Crystal  Space group  System  Method  Result
C21H24O11  P1  300 K  ML-r²SCAN+rVV10  isotopically pure κ_ph 1.19 W/mK
Mg4SnGe  R-3m  at 300 K  ML-DFT-r2SCAN  isotopically pure κ_ph 5.8 W/mK
Ag3TaTe4  P-43m  300 K  ML-r²SCAN+rVV10  isotopically pure κ_ph 2.13 W/mK
Al4Si2Ge2C7  Cm  temperature: 300  ML-DFT-r2SCAN  isotopically pure average lattice thermal conductivity at 300 K (r2SCAN, BTE) 116 W/mK
Ca2ScAlO5  Cmc21  at 300 K  ML-DFT-r2SCAN  isotopically pure κ_ph 5.3 W/mK
Cs2NiGePSe6  I-42d  at 300 K  ML-r²SCAN+rVV10  isotopically pure κ_ph 0.42 W/mK
KScO2  R-3m  -  ML-DFT-r2SCAN  isotopically pure average lattice thermal conductivity at 300 K (r2SCAN, BTE) 10.6 W/mK
K2Ce2SnSe6  C2221  -  ML-r²SCAN+rVV10  isotopically pure average lattice thermal conductivity at 300 K (r2SCAN, BTE) 0.89 W/mK
Mn5(SO4)(OH)8  P-1  300 K  ML-r²SCAN+U  isotopically pure κ_ph 2.44 W/mK
SrLaScTe4  P2/m  -  ML-DFT-r2SCAN  isotopically pure average lattice thermal conductivity at 300 K (r2SCAN, BTE) 2.40 W/mK
CaMgCd2Se4  P21  300 K  ML-DFT-r2SCAN  isotopically pure κ_ph 1.86 W/mK
Sr2YGa2Se2N7  P-421m  300 K  ML-DFT-r2SCAN  isotopically pure κ_ph 2.05 W/mK
sinhalite (MgAlO(BO3))  -  temperature: 300  ML-DFT-r2SCAN  isotopically pure average lattice thermal conductivity at 300 K (r2SCAN, BTE) 12.7 W/mK
GeSeO  P21/c  at 300 K  ML-r²SCAN+rVV10  isotopically pure κ_ph 2.36 W/mK
CoInW4Se8  F-43m  at 300 K  ML-DFT-r2SCAN  isotopically pure κ_ph 4.9 W/mK
Cu3Ga4Al7O18  C2/m  300 K  ML-DFT-r2SCAN  isotopically pure κ_ph 14.1 W/mK
NaNb13O33  C2/m  300 K  ML-DFT-r2SCAN  isotopically pure κ_ph 3.4 W/mK
KInAs  C2/c  -  ML-DFT-r2SCAN  isotopically pure average lattice thermal conductivity at 300 K (r2SCAN, BTE) 1.97 W/mK
Zn4Te2SeS  I-42m  -  ML-r²SCAN+rVV10  isotopically pure average lattice thermal conductivity at 300 K (r2SCAN, BTE) 11.1 W/mK
Rb5AgP2  Immm  temperature: 300  ML-r²SCAN+rVV10  isotopically pure average lattice thermal conductivity at 300 K (r2SCAN, BTE) 0.61 W/mK
La4Ti2ZnCdO12  P41212  300 K  ML-DFT-r2SCAN  isotopically pure κ_ph 2.37 W/mK
CdBi2O4  C2/m  300 K  ML-r²SCAN+rVV10  isotopically pure κ_ph 3.3 W/mK
Ba3GaGe3As6  P212121  300 K  ML-DFT-r2SCAN  isotopically pure κ_ph 0.96 W/mK
strontium hexafluorozirconate  P21/c  300 K  ML-DFT-r2SCAN  isotopically pure κ_ph 1.12 W/mK